Q: What does ML-DFT-PBEsol give for MgGaAlON2 (Cmc2_1)?
A: The bulk modulus B0 is 158 GPa.

Task: estimate the ML-r²SCAN+rVV10 result for Immm Nb3B4(001) on R-3c AlF3(10-14) (remark: this method failed a lab check).
Answer: ideal work of separation 1.28 J/m2

Task: estimate the ML-r²SCAN+rVV10 result for the hafnium nitride (100)/1L zirconium trisulfide contact.
Answer: unrelaxed work of separation W_sep 3.63 J/m2

Task: estimate the ML-DFT-r2SCAN result for ZrCoIrGa (I-4m2).
Answer: formation energy -0.62 eV/atom

Task: estimate the ML-DFT-HSE06 result for SrIr2P2(11-21) surface (P3_221) (from the bulk band edges).
Answer: IP 4.31 eV

Task: estimate the ML-DFT-r2SCAN result for Hf5Zr (P-62m).
Answer: plasma frequency ωp 3.76 eV

Task: estimate the ML-DFT-HSE06 result for PdBaSe2 (P-4m2).
Answer: estimated energy band gap 0.72 eV

Q: What does ML-RPBE give for Te2O5(100) surface (C2/c)?
A: The E_ads of OH (RPBE) is 1.90 eV.

Q: What does ML-r²SCAN+rVV10 give for CsK2Rb3Na6Sb4 (P321)?
A: The formation energy is -0.56 eV/atom.

Task: estimate the ML-DFT-r2SCAN result for Pd2AuIn (Fm-3m).
Answer: plasma frequency ωp 7.47 eV

Task: estimate the ML-r²SCAN+rVV10 result for Ba3In2Te2S4(0001) surface (R-3m) (from the bulk band edges).
Answer: IP 5.54 eV

Q: What does ML-r²SCAN+rVV10 with HSE06 band edges give for a copper germanide (001)/hexagonal boron nitride (0001) Schottky contact (remark: this method failed a lab check)?
A: The ΦBn is 3.09 eV.

Q: What does ML-r²SCAN+rVV10 give for AcP2(10-11) surface (P6/mmm)?
A: The work function is 3.66 eV.

Q: What does ML-r²SCAN with HSE06 band edges give for a substitutional S impurity at the N site in Mg3N2 (Ia-3) (remark: further charges may be stable)?
A: The (+1/0) defect level above the top of the valence band is 2.72 eV.

Q: What does an ML model of a learned potential give for amorphous La61S39 oxynitride with 16% N?
A: The density is 5.24 g/cc.

Task: estimate the ML-DFT-r2SCAN result for Ba6HfZr3Ti2 (P21).
Answer: orientation-averaged linear expansion coefficient α(300 K) 15.4 ppm/K

Q: What does ML-DFT-r2SCAN give for the Si–Rb exchange defect in Rb2CdSiO4 (C222_1) (charge: 0)?
A: The energy cost of swapping two nearby atoms is 5.92 eV.

Task: estimate the ML-HSE06 with spin–orbit coupling result for gallium arsenide/Hg0.5Zn0.5S grown on AlSb(110) (remark: this method failed a lab check).
Answer: conduction band discontinuity ΔEc (positive if higher in Hg0.5Zn0.5S) -0.11 eV

Q: What does ML-DFT-r2SCAN give for MnCoNiAl (F-43m)?
A: The estimated energy band gap is 0.00 eV.

Q: What does ML-r²SCAN and r²SCAN+rVV10 give for AgCuIn2S4 (Pc)?
A: The optical permittivity ε_opt is 7.73.

Task: estimate the ML-DFT-r2SCAN result for melt-quenched amorphous Y-Al-O-N (cation ratio Y:Al = 52:48, N/(N+O) = 0.12) (remark: a learned potential made the glass).
Answer: static relative permittivity 14.4

Q: What does ML-DFT-r2SCAN give for melt-quenched amorphous PHfOx (P:Hf = 55:45) (remark: a learned potential made the glass)?
A: The static relative permittivity is 8.1.

Task: estimate the ML-r²SCAN+rVV10 result for melt-quenched amorphous InTeZnOx (In:Te:Zn = 48:34:18) (remark: a learned potential made the glass).
Answer: E 74 GPa

Task: estimate the ML-r²SCAN+rVV10 result for P10H8N2 (P2_1/c).
Answer: electron effective mass m* 1.14 m_e